Output of a DFT surrogate for possibly hypothetical materials (not calculations).

We ran ML-r2SCAN with HSE06 band edges on V on Se's site in V2Se2O9 (P21/c) (remark: further charges may be stable) and found that its (0/-1) defect level above the top of the valence band is 2.65 eV. When a native Ge interstitial (Ge_i) in Ba25Sn4Ge6N30 (I4/mmm) is calculated with ML-HSE06 (remark: further charges may be stable), the (0/-1) defect level above the top of the valence band is 1.70 eV. We ran ML-r2SCAN with HSE06 band edges on a P dopant on a C site (P_C) in BeAl2C2 (I-42d) (remark: further charges may be stable) and found that its (0/-1) defect level above the top of the valence band is 2.03 eV. When a N dopant on a Se site (N_Se) in AgInSeTe (Cc) is calculated with ML-HSE06 (remark: further charges may be stable), the (0/-1) defect level above the top of the valence band is 0.05 eV. When an As dopant on a Se site (As_Se) in gallium monoselenide (P-6m2) is calculated with ML-r2SCAN+rVV10 with HSE06 band edges (remark: further charges may be stable), the (0/-1) defect level above the top of the valence band is 0.10 eV. We ran ML-DD-RSH-CAM on a N dopant on a Te site (N_Te) in AgZnInTe3 (Cm) (remark: further charges may be stable) and found that its (0/-1) defect level above the top of the valence band is 0.00 eV. When Y on Ca's site in CaY4S7 (Pmn21) is calculated with ML-HSE06 (remark: further charges may be stable), the (0/-1) defect level above the top of the valence band is 2.22 eV. When a Li dopant on a Zn site (Li_Zn) in ZnIn2SnP4 (I-42m) is calculated with ML-r2SCAN with HSE06 band edges (remark: further charges may be stable), the (0/-1) defect level above the top of the valence band is 0.02 eV.